Machine-learning estimates for possibly hypothetical materials.

crystal; symmetry; theory; electron density-of-states effective mass [mₑ]
OsMn₂Na₃O₆; C2/m, No. 12; ML-r2SCAN; 6.9
AlCaNaH₆; F4̄3m, No. 216; ML-r2SCAN; 0.53
GdAg(SO4)2; P-3m1; ML-r2SCAN; 13.9
Tl₄Ge₃O₁₂; I4̄3d, No. 220; ML-r2SCAN; 0.210
GeMn₆O₁₁; Cmc2₁, No. 36; ML-r2SCAN+U; 2.7
Cr₂AgKO₇; Pnma, No. 62; ML-r2SCAN; 9.2
PaSn₂Na₃Se₆; C2/m, No. 12; ML-r2SCAN+rVV10; 21.6
ordered Cs₁.₅K₀.₅AgAs; Pm, No. 6; ML-r2SCAN+rVV10; 0.46
WTiN₄H₂; P2₁, No. 4; ML-r2SCAN+rVV10; 2.32
C₂₃H₂₈Ir₂O₅; P4, No. 75; ML-r2SCAN+rVV10; 10.8
K4Na2ScGaF12; R-3m; ML-r2SCAN; 0.66
In₄TaCs₂Br₉Cl₄; P1̄, No. 2; ML-r2SCAN+rVV10; 7.5
Y₁₀B₃SbS₂₁; C2/m, No. 12; ML-r2SCAN; 2.57
V₆Zr₂O₁₉; P6₃/mcm, No. 193; ML-r2SCAN; 4.0
V₃Li₁₀Te₂O₁₅; P1̄, No. 2; ML-r2SCAN; 8.1
Zr₂BeCaN₄; Cmcm, No. 63; ML-r2SCAN; 0.60
Ru₄Ni₃VRb₁₂O₂₀; P3, No. 143; ML-r2SCAN+U; 14.6
IrRbF₆; I4̄m2, No. 119; ML-r2SCAN; 27
LuO₃; P2₁/m, No. 11; ML-r2SCAN+rVV10; 6.5
Ca5Al2SiSn2O14; P-1; ML-r2SCAN; 0.45
BaK₄Cl₆; Cmcm, No. 63; ML-r2SCAN+rVV10; 1.32
GaTlSe₂; I4/mcm, No. 140; ML-r2SCAN+rVV10; 0.36
MnLiClO₆; P312, No. 149; ML-r2SCAN; 5.3
WY₂Ba₃O₉; P6₃/mmc, No. 194; ML-r2SCAN+U; 3.1